Crystal, Space group, System, Theory, Result
gallium selenide Ga₂Se₃, P-31m, (0001) face, ML-RPBE, E_ads(N) from RPBE 2.52 eV
magnesium yttrium oxide MgY₆O₁₂, Cc, -, ML-r2SCAN+U, me* 8.1 m_0